According to ML-r2SCAN, triclinic Ba₂Zn₈FeAg₂Sn₂ [P-1, triclinic] has a Poisson's ratio ν of 0.328.